1. tetragonal Sc<sub>6</sub>FeAu<sub>3</sub>S<sub>2</sub> (scandium iron gold sulfide) (space group No. 139): ML-r2SCAN imaginary part of the dielectric constant due to interband transitions at 1.5 eV 14.2